Estimated by a model fitted to DFT

* LaS(100)/Pd₃Sn(111) interface: ML-r2SCAN+rVV10 work of separation 2 J/m²
* Mo(111)/Ca₃Ti₂O₇(100) interface: ML-r2SCAN+rVV10 (remark: this method failed a lab check: work of separation) work of separation 1.9 J/m²